Formula, Symmetry, Case, Theory, Remark, Result
V5Ga2C, I4/mcm, -, ML-HSE, -, estimated band gap 0.00 eV
Ni2MnTi3(AsO4)6, R3, -, ML-r²SCAN+U, -, estimated band gap 1.60 eV
Ca5Nb4O15, P-3c1, -, ML-r²SCAN, -, εs 51.2
hafnium metal, P63/mmc, isolated Au impurity, ML-r²SCAN, -, ΔH_sol (elemental solute reference) -0.46 eV
Zr8FeCo3, C222, -, ML-r²SCAN, -, B0 107 GPa
Te62Sb32Se6 glass, -, -, ML-r²SCAN with HSE06's shift, a learned potential made the glass; this method failed a lab check, estimated Tauc band gap 0.64 eV
Li2Tl2N8·2H2O, P-1, -, ML-r²SCAN and r²SCAN+rVV10, -, optical dielectric constant 3.47
VMnCoSi, F-43m, "neutral cobalt vacancy defect, Co-rich regime", ML-r²SCAN, -, formation energy E_f 0.74 eV
TeO2-Nb2O5 glass (molar ratio 87:13), -, -, ML-r²SCAN+rVV10, a learned potential made the glass, Young's modulus of elasticity 52.0 GPa
TlGa25SbAs25, R3, substitutional lead on the thallium site, ML-HSE, further charges may be stable, (0/+) level relative to the valence band maximum 0.85 eV
Ga9Pt2SiBiAs5, Cm, -, ML-r²SCAN, -, formation energy from the elements -0.31 eV/atom
C9H4Cl6O4, P21, "(12-1) surface, from the bulk band edges", ML-HSE, -, E_vac − E_VBM 7.01 eV